Machine-learning estimates, not calculations

Calculations on Ge occupying one Sn site and the H interstitial side by side in rutile SnO2 with ML-HSE06 yield an energy released by the reaction Ge_Sn(0) + H_i(+1) → Ge_Sn–H_i(+1) of 0.21 eV.
With surrogate HSE06, we obtain for As occupying one Mg site paired with the Cu_i defect at nearest-neighbour distance in rock-salt MgO a binding energy (attraction positive) for As_Mg(-1) + Cu_i(+1) → As_Mg–Cu_i(0) of 1.62 eV.
With ML-predicted HSE06, we obtain for the Fe_La-Sn_La complex in hexagonal La2O3 a binding energy for Fe_La(0) + Sn_La(+1) → Fe_La–Sn_La(+1) of 0.21 eV.
With ML-predicted hybrid DFT (HSE06), we obtain for iron replacing indium paired with interstitial vanadium in indium gallium zinc oxide (space group P2/m, no. 10) (an ordered alloy) an association energy (positive = bound) for neutral pair from neutral constituents of 1.5 eV.
Calculations on the nearest-neighbour pair of Fe occupying one Al site and a single O vacancy in α-Al2O3 with ML-HSE06 yield a binding energy of the 0 complex of 1.69 eV.
With ML-predicted HSE06, we obtain for Nb on Ga's site next to interstitial H in cubic GaAs a binding energy (positive if they attract) (Nb_Ga(0) + H_i(-1) → Nb_Ga–H_i(-1)) of 0.59 eV.
With ML-HSE06, we obtain for the Al_Y-Li_i complex in bixbyite Y2O3 a pair binding energy for a Fermi level at the conduction band's bottom of 0.55 eV.
With ML-predicted hybrid DFT (HSE06), we obtain for Ti on B's site next to interstitial vanadium (V, which isn't a vacancy) in BN (space group F-43m) an E_bind (Ti(B)[0] + vanadiumᵢ[1+] ⇌ (Ti(B)-vanadiumᵢ)[1+], energy released on pairing) of 1.68 eV.